Surrogate-model predictions

Compound	Functional	Remark	Work of separation [J m⁻²]
Pa-3 PdSb2(110) on Fm-3m Pt(110)	surrogate r²SCAN+rVV10	-	3.3
orthorhombic ScGe(010) on body-centered tetragonal In(101)	surrogate r²SCAN+rVV10	-	1.4
tetragonal Sn(110) on cubic MgPd(100)	surrogate r²SCAN+rVV10	-	2.6
orthorhombic Pd₃Te₂(010) on PbFCl-type LaSF(001)	surrogate r²SCAN+rVV10	this method failed a lab check: work of separation	1.1
cubic OsSi(100) on tetragonal MnF₂(100)	surrogate r²SCAN+rVV10	-	1.2
R-3 Mo3Te4(10-11) on Fm-3m NbC(100)	surrogate r²SCAN+rVV10	-	0.9
cubic BaSnO₃(110) on antiperovskite Sr₃BiN(110)	surrogate r²SCAN+rVV10	-	1.3
bcc V(110) on hexagonal MgB₂(101̄1)	surrogate r²SCAN+rVV10	-	4.4